Estimated by a model fitted to DFT

{"compound": "film of B20 PdGa(100) on cubic Y2Ti2O7(100)", "method": "estimated r2SCAN+rVV10", "remark": "this method failed a lab check: work of separation", "ideal work of separation (W_sep) [J m-2]": 0.95}
{"compound": "Pm-3m YbHg(111) on P-31m SrSb2O6(11-20)", "method": "estimated r2SCAN+rVV10", "remark": "this method failed a lab check: work of separation", "ideal work of separation (W_sep) [J m-2]": 2.73}
{"compound": "film of fcc Al(111) on cubic ZrO2(111)", "method": "estimated r2SCAN+rVV10", "remark": "this method failed a lab check: work of separation", "ideal work of separation (W_sep) [J m-2]": 1.03}
{"compound": "film of trigonal La2O2S(0001) on cubic SrF2(111)", "method": "estimated r2SCAN+rVV10", "ideal work of separation (W_sep) [J m-2]": 1.31}
{"compound": "W(110)/LiAlO2(100) (γ-LiAlO2 type)", "method": "estimated r2SCAN+rVV10", "remark": "this method failed a lab check: a work of adhesion's change between two substrates", "separation work [J m-2]": 1.15}
{"compound": "Im-3m Na(111) on I4/m CsAgO(101)", "method": "estimated r2SCAN+rVV10", "remark": "this method failed a lab check: work of separation", "ideal work of separation (W_sep) [J m-2]": 0.63}
{"compound": "film of hexagonal BN(0001) on hexagonal LaSeF(0001)", "method": "estimated r2SCAN+rVV10", "ideal work of separation (W_sep) [J m-2]": 0.27}
{"compound": "film of trigonal SrMg2As2(0001) on orthorhombic MgB4(100)", "method": "estimated r2SCAN+rVV10", "ideal work of separation (W_sep) [J m-2]": 1.18}
{"compound": "P4/mmm CuAu(101) on F-43m CuI(100)", "method": "estimated r2SCAN+rVV10", "remark": "this method failed a lab check: work of separation", "ideal work of separation (W_sep) [J m-2]": 0.82}
{"compound": "R-3m PtCoO2(0001) on Pm-3m NdB6(111)", "method": "estimated r2SCAN+rVV10", "ideal work of separation (W_sep) [J m-2]": 4.82}
{"compound": "film of monoclinic Cu2GeS3(010) on cubic BaF2(111)", "method": "estimated r2SCAN+rVV10", "ideal work of separation (W_sep) [J m-2]": 0.57}
{"compound": "Pnma IrSi(011) on Fm-3m HoS(100)", "method": "estimated r2SCAN+rVV10", "ideal work of separation (W_sep) [J m-2]": 1.9}
{"compound": "film of orthorhombic Ru4Si3(001) on δ-NbN(100)", "method": "estimated r2SCAN+rVV10", "ideal work of separation (W_sep) [J m-2]": 2.65}
{"compound": "film of trigonal Sb2Te(0001) on α-Li3N(11-20)", "method": "estimated r2SCAN+rVV10", "remark": "this method failed a lab check: work of separation", "ideal work of separation (W_sep) [J m-2]": 0.67}
{"compound": "film of rhombohedral Ni3C(10-14) on cubic ZrN(100)", "method": "estimated r2SCAN+rVV10", "ideal work of separation (W_sep) [J m-2]": 3.39}
{"compound": "I4/mmm In(101) on P21/c MoO2(10-1)", "method": "estimated r2SCAN+rVV10", "ideal work of separation (W_sep) [J m-2]": 0.86}
{"compound": "film of hexagonal Ti2GaC(10-10) on orthorhombic GaO2H(100)", "method": "estimated r2SCAN+rVV10", "remark": "this method failed a lab check: work of separation", "ideal work of separation (W_sep) [J m-2]": 1.3}
{"compound": "film of C15 PrMg2(100) on hexagonal Zr(10-11)", "method": "estimated r2SCAN+rVV10", "ideal work of separation (W_sep) [J m-2]": 2.39}
{"compound": "Pm-3m CoAl(100) on Im-3m Cr(100)", "method": "estimated r2SCAN+rVV10", "ideal work of separation (W_sep) [J m-2]": 5.21}
{"compound": "film of tetragonal AgTaF6(001) on rhombohedral RbErS2(0001)", "method": "estimated r2SCAN+rVV10", "ideal work of separation (W_sep) [J m-2]": 0.64}
{"compound": "film of antifluorite Li2O(111) on tetragonal K2HgO2(001)", "method": "estimated r2SCAN+rVV10", "ideal work of separation (W_sep) [J m-2]": 0.39}
{"compound": "film of cubic SrTl(111) on rock-salt ThP(100)", "method": "estimated r2SCAN+rVV10", "ideal work of separation (W_sep) [J m-2]": 1.14}
{"compound": "I-42d MgGeAs2(110) on F-43m AlAs(110)", "method": "estimated r2SCAN+rVV10", "ideal work of separation (W_sep) [J m-2]": 1.66}
{"compound": "Pm-3m NdHg(110) on Fm-3m Pd(111)", "method": "estimated r2SCAN+rVV10", "ideal work of separation (W_sep) [J m-2]": 3.43}
{"compound": "film of Td-WTe2(001) on cubic NaBr(100)", "method": "estimated r2SCAN+rVV10", "remark": "this method failed a lab check: work of separation", "ideal work of separation (W_sep) [J m-2]": 0.21}
{"compound": "film of rhombohedral RbTbSe2(11-20) on rhombohedral KDyS2(0001)", "method": "estimated r2SCAN+rVV10", "ideal work of separation (W_sep) [J m-2]": 0.41}
{"compound": "Fm-3m Pb(111) on I41/a SrAu2O4(112)", "method": "estimated r2SCAN+rVV10", "remark": "this method failed a lab check: work of separation", "ideal work of separation (W_sep) [J m-2]": 2.14}
{"compound": "film of tetragonal Nb5Ge3(110) on cubic Cs2PbCl6(110)", "method": "estimated r2SCAN+rVV10", "remark": "this method failed a lab check: work of separation", "ideal work of separation (W_sep) [J m-2]": 2.25}
{"compound": "film of cubic LaSb(100) on fergusonite GdNbO4(110)", "method": "estimated r2SCAN+rVV10", "remark": "this method failed a lab check: work of separation", "ideal work of separation (W_sep) [J m-2]": 0.93}
{"compound": "film of TaN(11-20) [P-6m2] on tetragonal ThOTe(001)", "method": "estimated r2SCAN+rVV10", "remark": "this method failed a lab check: work of separation", "ideal work of separation (W_sep) [J m-2]": 1.11}
{"compound": "P4/mmm Ba2Nb5O9(001) on Fm-3m HfN(100)", "method": "estimated r2SCAN+rVV10", "ideal work of separation (W_sep) [J m-2]": 1.5}
{"compound": "P63/mmc Tl(0001) on P42/mnm CrO2(110)", "method": "estimated r2SCAN+rVV10", "ideal work of separation (W_sep) [J m-2]": 1.1}